Estimates for ideal, clean interfaces

When YB4 (001) (P4/mbm)/LiC (011) (Immm) is calculated with estimated r²SCAN+rVV10 (remark: this method failed a lab check: work of separation), the interfacial work of separation is 2.3 J/m2.
We ran estimated r²SCAN+rVV10 on TaO2 (110) (P42/mnm)/PtTe (0001) (R-3m) and found that its interfacial work of separation is 0.6 J/m2.
We ran estimated r²SCAN+rVV10 on Ru7B3 (0001) (P63mc)/GaP (111)B (F-43m) (remark: this method failed a lab check: work of separation) and found that its interfacial work of separation is 3.9 J/m2.
When Ga2Se3 (010) (Cc)/CuAlS2 (101) (I-42d) is calculated with estimated r²SCAN+rVV10, the interfacial work of separation is 0.5 J/m2.
We ran estimated r²SCAN+rVV10 on Ni2B (101) (I4/mcm)/In2Ge2O7 (010) (C2/m) (remark: this method failed a lab check: work of separation) and found that its interfacial work of separation is 1.8 J/m2.
We ran estimated r²SCAN+rVV10 on GaSb (110) (F-43m)/SrH2 (011) (Pnma) and found that its interfacial work of separation is 1 J/m2.
When Pnma SrHfO3(101) on P63/mmc LaSeF(10-10) is calculated with estimated r²SCAN+rVV10, the interfacial work of separation is 1.1 J/m2.
When P-3m1 Ag2F(01-11) on Fm-3m InTe(110) is calculated with estimated r²SCAN+rVV10, the interfacial work of separation is 1.1 J/m2.
We ran estimated r²SCAN+rVV10 on Ru5Si3 (100) (Pbam)/ScAl3 (100) (Pm-3m) and found that its interfacial work of separation is 4.3 J/m2.
When Cu3Al (100) (Pmmn)/Hf (0001) (P63/mmc) is calculated with estimated r²SCAN+rVV10, the interfacial work of separation is 3.8 J/m2.
We ran estimated r²SCAN+rVV10 on WN (10-10) (P-6m2)/Mo (100) (Im-3m) and found that its interfacial work of separation is 3.6 J/m2.
When Tb (10-11) (P63/mmc)/Al (111) (Fm-3m) is calculated with estimated r²SCAN+rVV10, the interfacial work of separation is 2.4 J/m2.
When Ni3C (10-14) (R-3c)/SmRh (100) (Pm-3m) is calculated with estimated r²SCAN+rVV10, the interfacial work of separation is 4.1 J/m2.
When Ti5Te4 (100) (I4/m)/Au (111) (Fm-3m) is calculated with estimated r²SCAN+rVV10, the interfacial work of separation is 0.9 J/m2.
When Ni2Si (001) (Pnma)/RuO2 (100) (P42/mnm) is calculated with estimated r²SCAN+rVV10, the interfacial work of separation is 2.9 J/m2.
When HoHg (110) (Pm-3m)/TiC (100) (Fm-3m) is calculated with estimated r²SCAN+rVV10, the interfacial work of separation is 2.3 J/m2.
We ran estimated r²SCAN+rVV10 on CuAl2 (110) (I4/mcm)/Al5C3N (0001) (P63/mmc) (remark: this method failed a lab check: work of separation) and found that its interfacial work of separation is 1.1 J/m2.
When GdVO4 (110) (I41/amd)/Cu2HgSiS4 (110) (Pmn21) is calculated with estimated r²SCAN+rVV10, the interfacial work of separation is 0.5 J/m2.
When IrSi (010) (Pnma)/Mg (10-11) (P63/mmc) is calculated with estimated r²SCAN+rVV10, the interfacial work of separation is 2.6 J/m2.
We ran estimated r²SCAN+rVV10 on Ti2Se (100) (Pnnm)/TaSi2 (10-10) (P6422) and found that its interfacial work of separation is 3.6 J/m2.
When Re(0001) on SrO(001) (rock salt structure) is calculated with estimated r²SCAN+rVV10 (remark: this method failed a lab check: a work of adhesion's change between two substrates), the interfacial work of separation is 1 J/m2.
We ran estimated r²SCAN+rVV10 on LuMg (110) (Pm-3m)/PtSi (101) (Pnma) and found that its interfacial work of separation is 3.5 J/m2.
When Pm-3m Sr3SnO(100) on C2/m TaSb2(20-1) is calculated with estimated r²SCAN+rVV10, the interfacial work of separation is 1.6 J/m2.
When P4/mbm Ta3B2(110) on P6/mmm HfB2(10-11) is calculated with estimated r²SCAN+rVV10, the interfacial work of separation is 5.1 J/m2.